Estimates, from a fitted model

For each compound: ML-estimated band gap energy [eV]; ML-estimated linear thermal expansivity [10⁻⁶/K]
La2V2BrO9 3.4, 10.6
GeS5O7F 4.4, 20.3
RhScO3 2.0, 7.8
TaCsSi2O7 5.3, 5.4
In4BaSe7 (Pc) 2.1, 10.9
RbYSiO4 6.7, 10.6
RbScS2O6 5.5, 18.4
Cs1.5Na3.5O6Re 2.7, 26.9